These calculated values have been blurred a little, so none is exact

## α-Al2O3 in R-3c, complex of a gallium atom occupying an aluminum site and interstitial copper
approximate HSE06 results
remark: the host may rearrange around Ga_Al–Cu_i(-1); the host may rearrange around Cu_i(-1)
charge-conserving binding energy for Ga_Al(0) + Cu_i(-1) → Ga_Al–Cu_i(-1): 1.47 eV

## α-quartz SiO2, As_Si-As_Si pair
approximate HSE06 results
remark: the host may rearrange around As_Si–As_Si(0)
ε(+2/0) measured down from the conduction band edge: 4.91 eV

## hexagonal GaN, V_N defect directly beside a single B atom replacing Ga
approximate HSE06 results
binding energy of the +1 complex: 0.99 eV

## rhombohedral LiTaO3, N in interstitial configuration carrying total charge +3
approximate HSE06 results
activation energy for migration (within the (0 0 1) plane): 0.5 eV

## ZnSe, -1 state of the interstitial H atom, zinc-blende
approximate r2SCAN results
rate-limiting migration barrier (in all three dimensions): 0.85 eV

## HfO2, -5 state of Sc on Hf moving with a neighbouring V_Hf, polar orthorhombic
approximate r2SCAN results
remark: The guest and the vacancy have formal charges of one sign, so they may repel, and be kept together only by the definition; The r2SCAN search in 96 sites also met a path whose top is at only about 2.2 eV
kinetic barrier to long-range diffusion (along [0 0 1]): 2.55 eV

## rutile GeO2 in P42/mnm, N_O-V_O complex
approximate HSE06 results
binding energy (positive if they attract) (N_O(-1) + v_O(+2) → N_O–v_O(+1)): 1.44 eV

## bulk hexagonal BN, complex of silicon on the boron site and a V_N vacancy
approximate HSE06 results
remark: Si_B–v_N(0) has rearranged away from the named sites
+1/0 charge-state transition energy above the VBM: 2.25 eV

## ZrO2 in P21/c, Ag_int(+1), monoclinic
approximate HSE06 results
migration barrier (in all three dimensions): 2.14 eV

## ordered zinc-blende Si$_{0.5}$Ge$_{0.5}$ in F-43m, no. 216, vanadium diffusing interstitially, doubly positive, unpaired electrons: 3
approximate DFT-r2SCAN results
migration barrier in all three dimensions: 0.55 eV

## α-SnO in P4/nmm, first-neighbour pair formed by a vacancy left by a missing Sn atom and In on the Sn sublattice
approximate HSE06 results
transition level above valence band (-1/-3): 0.2 eV

## β-Ga2O3, Fe on the Ga site
approximate HSE06 results
position of the 0/-1 level above the VBM: 3.48 eV

## germanium, vacant Ge site next to a F atom at an interstitial site
approximate HSE06 results
ε(-1/-2) above the valence band maximum: 1.15 eV

## 2H-AlN, O at a site normally held by N as a nearest neighbour of substitutional C on the N site
approximate HSE06 results
energy released by the reaction C_N(-1) + O_N(+1) → C_N–O_N(0): 0.91 eV

## Si2N2O in Cmc21, first-neighbour pair formed by a single O atom replacing N and O occupying one N site
approximate HSE06 results
fixed-charge binding energy for O_N(-1) + O_N(-1) → O_N–O_N(-2): 0.17 eV

## InGaZnO4 in P2/m, O monovacancy adjacent to a single Zn vacancy, an ordered alloy
approximate HSE06 results
remark: the host may rearrange around v_Zn(0)
defect-pair binding energy for v_O(+2) + v_Zn(0) → v_O–v_Zn(+2): 0.29 eV

## silicon, one Sn atom in place of a host Si atom and the Ga-on-Si substitution on neighbouring sites
approximate HSE06 results
energy lowering upon pairing, Ga_Si(-1) + Sn_Si(0) + h⁺ → Ga_Si–Sn_Si(0): -0.06 eV

## zinc-blende InP, substitutional gallium on the phosphorus sublattice
approximate HSE06 results
ε(-1/-2) − E_V: 1.14 eV

## Hf0.5Zr0.5O2 in hafnia's polar orthorhombic form, with Hf and Zr in alternate (001) planes, vacant O site in the first coordination shell of the Ga_Hf substitutional defect
approximate HSE06 results
transition level below conduction band (+2/+1): 4.98 eV

## CdTe, Ni(Cd) diffusing via V(Cd) in charge state -2, zinc-blende, unpaired electrons: 2
approximate r2SCAN results
energy barrier for diffusion (excluding formation) (in all three dimensions): 0.82 eV

## β-Si3N4, Mg_Si-O_i pair
approximate HSE06 results
remark: Mg_Si–O_i(+1) can rearrange into a lower defect; Mg_Si–O_i(0) can rearrange into a lower defect; Mg_Si–O_i can rearrange into a lower defect
transition level for +1/0 relative to the VBM: 0.41 eV

## cubic In2O3, nearest-neighbor pair of a Zr_In substitution and substitutional Mg on the In sublattice
approximate HSE06 results
binding energy of the complex formed via Mg_In(0) + Zr_In(+1) → Mg_In–Zr_In(+1): 0.38 eV

## Sc2O3 in Ia-3, interstitial Cl diffusion, bixbyite, charge -1
approximate r2SCAN results
remark: In r2SCAN a form with the displaced host atom further from the guest, or the host further rearranged, lies up to 0.6 eV below the lowest compact form
energy barrier for diffusion (excluding formation) (in all three dimensions): 2.01 eV

## zinc-blende GaAs in F-43m, As_Ga-Ga_As complex
approximate HSE06 results
binding energy for all-neutral constituents: 2.64 eV